ML estimates for possibly hypothetical materials:

ML-r2SCAN run on Sr6U3Zn3SiO20 (P-1) finished: mean lattice thermal conductivity with one isotope of each element at 300 K by the Boltzmann equation in r2SCAN = 1.54 W/(m K)
ML-r2SCAN run on gallium niobium oxide (GaNbO3) (C2/m, No. 12) finished: mean lattice thermal conductivity with one isotope of each element at 300 K by the Boltzmann equation in r2SCAN = 8.7 W/(m K)
ML-r2SCAN+rVV10 run on Ca16TeSe8S7 (P4_2/mmc, No. 131), temperature: 300 finished: mean lattice thermal conductivity with one isotope of each element at 300 K by the Boltzmann equation in r2SCAN = 8.0 W/(m K)
ML-r2SCAN run on radium gallium nitride (Ra3GaN3) (P6_3/m, No. 176), temperature: 300 finished: mean lattice thermal conductivity with one isotope of each element at 300 K by the Boltzmann equation in r2SCAN = 1.78 W/(m K)
ML-r2SCAN run on magnesium vanadium oxide (Mg3V2O8) (Cmce, No. 64) finished: mean lattice thermal conductivity with one isotope of each element at 300 K by the Boltzmann equation in r2SCAN = 10.1 W/(m K)
ML-r2SCAN run on BeZnSi2N4 (Pc, No. 7), temperature: 300 finished: mean lattice thermal conductivity with one isotope of each element at 300 K by the Boltzmann equation in r2SCAN = 51 W/(m K)
ML-r2SCAN run on Hf2LaKTe2O12 (P-1, No. 2), temperature: 300 finished: mean lattice thermal conductivity with one isotope of each element at 300 K by the Boltzmann equation in r2SCAN = 2.51 W/(m K)
ML-r2SCAN run on TlRuP2O8 (R-3, No. 148), at a temperature of 300 K finished: isotopically pure lattice thermal conductivity = 2.03 W/(m K)
ML-r2SCAN run on zinc titanium oxide (ZnTiO3) (Pna2_1, No. 33) finished: mean lattice thermal conductivity with one isotope of each element at 300 K by the Boltzmann equation in r2SCAN = 3.3 W/(m K)
ML-r2SCAN run on Sr6CdHfB6O18 (R-3, No. 148) finished: mean lattice thermal conductivity with one isotope of each element at 300 K by the Boltzmann equation in r2SCAN = 1.48 W/(m K)
ML-r2SCAN+rVV10 run on RhSe6Cl3 (R-3c, No. 167) finished: mean lattice thermal conductivity with one isotope of each element at 300 K by the Boltzmann equation in r2SCAN = 1.36 W/(m K)
ML-r2SCAN run on VSnO3F (C2/m, No. 12) finished: mean lattice thermal conductivity with one isotope of each element at 300 K by the Boltzmann equation in r2SCAN = 8.7 W/(m K)
ML-r2SCAN+rVV10 run on strontium tin phosphide (Sr7SnP6) (Ibam, No. 72), at a temperature of 300 K finished: isotopically pure lattice thermal conductivity = 1.24 W/(m K)
ML-r2SCAN+rVV10 run on europium chloride (EuCl2) (Pbca, No. 61), at a temperature of 300 K finished: isotopically pure lattice thermal conductivity = 1.08 W/(m K)
ML-r2SCAN+rVV10 run on calcium tin bromide (Ca2SnBr6) (P-31m, No. 162), at a temperature of 300 K finished: isotopically pure lattice thermal conductivity = 0.84 W/(m K)
ML-r2SCAN run on spinel Sc2ZnS4, at a temperature of 300 K finished: isotopically pure lattice thermal conductivity = 9.1 W/(m K)
ML-r2SCAN run on aluminum indium bismuth oxide (Al2InBi9O18) (C2/c, No. 15) finished: mean lattice thermal conductivity with one isotope of each element at 300 K by the Boltzmann equation in r2SCAN = 1.06 W/(m K)
ML-r2SCAN run on CaHf2B2O8 (Pnma), at 300 K finished: isotopically pure lattice thermal conductivity = 4.9 W/(m K)
ML-r2SCAN run on Rb6TiGe2O9 (P321), at 300 K finished: isotopically pure lattice thermal conductivity = 0.78 W/(m K)
ML-r2SCAN run on Mg2SiSe4 (Pnma) finished: mean lattice thermal conductivity with one isotope of each element at 300 K by the Boltzmann equation in r2SCAN = 2.92 W/(m K)
ML-r2SCAN+rVV10 run on magnesium aluminum selenide (Mg3Al2Se6) (R-3m, No. 166), temperature: 300 finished: mean lattice thermal conductivity with one isotope of each element at 300 K by the Boltzmann equation in r2SCAN = 4.9 W/(m K)
ML-r2SCAN run on Al3Tm2Ba3SbSe12 (P4, No. 75) finished: mean lattice thermal conductivity with one isotope of each element at 300 K by the Boltzmann equation in r2SCAN = 0.60 W/(m K)
ML-r2SCAN run on LaBO3 (Cc, No. 9), at a temperature of 300 K finished: isotopically pure lattice thermal conductivity = 2.07 W/(m K)
ML-r2SCAN run on lithium thallium telluride (LiTlTe2) (I-42d, No. 122), temperature: 300 finished: mean lattice thermal conductivity with one isotope of each element at 300 K by the Boltzmann equation in r2SCAN = 1.79 W/(m K)
ML-r2SCAN+rVV10 run on TlS2Se3 (P-3m1, No. 164) finished: mean lattice thermal conductivity with one isotope of each element at 300 K by the Boltzmann equation in r2SCAN = 0.54 W/(m K)
ML-r2SCAN run on Cu4Cd4Sr9Si2As12 (P2/m, No. 10), at a temperature of 300 K finished: isotopically pure lattice thermal conductivity = 1.53 W/(m K)
ML-r2SCAN run on InPaGe2O8 (I-4m2), at 300 K finished: isotopically pure lattice thermal conductivity = 6.4 W/(m K)
ML-r2SCAN+rVV10 run on cesium rhenium sulfide (Cs2Re2S5) (R-3c, No. 167), at a temperature of 300 K finished: isotopically pure lattice thermal conductivity = 1.24 W/(m K)
ML-r2SCAN run on K3Cd2F7 (I4/mmm), at 300 K finished: isotopically pure lattice thermal conductivity = 1.11 W/(m K)
ML-r2SCAN run on tantalum ruthenium phosphide (TaRuP) (F-43m, No. 216) finished: mean lattice thermal conductivity with one isotope of each element at 300 K by the Boltzmann equation in r2SCAN = 39 W/(m K)
ML-r2SCAN+rVV10 run on Li2CaCeS4 (P2/m), at 300 K finished: isotopically pure lattice thermal conductivity = 2.44 W/(m K)
ML-r2SCAN+U run on lanthanum manganese oxide (La3MnO6) (Cmc2_1, No. 36), at a temperature of 300 K finished: isotopically pure lattice thermal conductivity = 2.39 W/(m K)